Output of a DFT surrogate for real and hypothetical materials (not simulated directly)

Calculations on Pt alloyed with Zn (T = 900 K) with ML-DFT-r2SCAN yield a free energy of segregation to grain boundaries of 0.02 eV.

With ML-DFT-r2SCAN, we obtain for the (0001) surface of YTa3S6 (P63/mcm) (from the bulk band edges) an ionization potential of 2.22 eV.

Calculations on ReFe16Si3B (Pnma) with ML-DFT-r2SCAN yield a plasma frequency of 2.73 eV.

With an ML model of the study of adsorption in HSE06 (starting from r2SCAN's structures), we obtain for a (001) slab of erbium aluminate (ErAlO3) (C2/m) an adsorption energy of OH by HSE06 of 1.13 eV.

With ML-r2SCAN with HSE06 band edges, we obtain for a scandium monogermanide/gallium phosphide (110) Schottky contact (remark: this method failed a lab check) an electron barrier of 1.07 eV.

With ML-DFT-r2SCAN, we obtain for the ordered Hf1.5Ti1.5IO(110) surface (I4/mmm) a work function of 3.53 eV.

With ML-DFT-r2SCAN, we obtain for crystalline Mo3TaN4 on an a-SiO2 substrate (remark: a learned potential made the glass) a unrelaxed work of separation of 0.95 J/m².

Calculations on TiAg3F8 (C222) with ML-DFT-r2SCAN yield a bulk modulus of 30.5 GPa.